Properties predicted by machine learning for materials that may not exist (not simulated directly):

Compound & Space group & Method & Room-temperature resistivity [μΩ-cm] \\
\hline
FeHf$_6$Sb$_2$ & P$\bar{6}$2m & ML-DFT (PBEsol) & 62 \\